These notes report only estimates from a machine-learned model of what the named methods would give, not calculations or measurements. Some random noise has been added.

Result for the Li_i–C_i pair in α-germanium, ML-estimated HSE06 level, association energy (energy cost of separating the pair) for neutral defects: 1.5 eV.
For a N interstitial defect complexed with a F interstitial defect in diamond-cubic Ge, ML-estimated HSE06 gives the binding energy (positive if they attract) (between neutral defects) as 2.3 eV.
The pair binding energy for neutral defects (> 0 is attractive) that ML-estimated HSE06 assigns to a sodium–palladium defect pair (Na_i–Pd_Ge) in diamond-cubic germanium is about 1.49 eV.
ML-estimated HSE06 puts the cumulative binding energy for the SiPV cluster in Ge (remark: all defects neutral) at 1.6 eV.
For a Ta–C defect pair (Ta_Ge–C_i) in Ge, the binding energy of the complex (neutral defects, isolated defects minus complex) expected from ML-estimated HSE06 is 2.37 eV.
As for interstitial Ru added to a vacant site bordered by two Sn in substitutional positions in diamond-cubic Ge (Fd-3m), the interstitial trapping energy (energy before capture minus energy after, neutral charge states throughout) with ML-estimated HSE06 comes out at about 3.2 eV.
Within ML-estimated HSE06, the binding energy (positive if they attract) (between neutral defects) for a sodium–boron defect pair (Na_Ge–B_Ge) in α-germanium comes to about 1.41 eV.
Evaluating the binding energy of the complex (positive means attraction) for neutral pair from neutral constituents for O in an interstitial position neighboring S in an interstitial position in diamond cubic elemental silicon (Fd-3m, No. 227) with ML-estimated HSE06 gives 0.3 eV.
Within the ML-estimated HSE06 approximation, the overall binding energy for the dopant-decorated vacancy BeB2V in diamond cubic Si (Fd-3m) (remark: all defects neutral) takes the value 3.0 eV.
Estimated binding energy (neutral defects, positive = bound) for interstitial Cr next to interstitial Hf in zinc-blende SiGe (F-43m, an ordered alloy) (ML-estimated HSE06): about 1.0 eV.
Next is an interstitial C atom held at a vacant site bordered by two C in substitutional positions in α-germanium, where ML-estimated HSE06 puts the attachment energy (one extra neutral interstitial joining a neutral cluster, positive if bound) at 5.2 eV.
As for the (Ru<sub>i</sub> + Mn<sub>Ge</sub>) complex in diamond-cubic Ge (Fd-3m), the complex binding energy for neutral defects (energy cost of separating the pair) with ML-estimated HSE06 comes out at 1.9 eV.
What does ML-estimated HSE06 give for the stepwise interstitial binding energy of Li at an interstitial site trapped by a complex of one vacancy and four Al on adjoining lattice sites in diamond-cubic germanium (remark: all defects neutral)? 0.9 eV.
ML-estimated HSE06 puts the pair binding energy for neutral defects (positive if bound) for a Na–Li defect pair (Na_Si–Li_Si) in diamond cubic Si at 2.7 eV.
This section concerns Cu on Ge's site next to Nb on Si's site in zinc-blende SiGe (F-43m, an ordered alloy), whose binding energy (positive if they attract) (between neutral defects) in ML-estimated HSE06 is about 2.11 eV.
With ML-estimated HSE06, the trapping energy (energy released when the neutral cluster binds one more neutral interstitial) for the defect in diamond-cubic Ge (Fd-3m, #227) made by adding interstitial C to the dopant-decorated vacancy Bi3V is about 1.7 eV.
Based on ML-estimated HSE06, the binding energy (positive if they attract) (between neutral defects) for Na on Ge's site next to Ni on Ge's site in diamond-cubic Ge (Fd-3m) is estimated at about 1.12 eV.
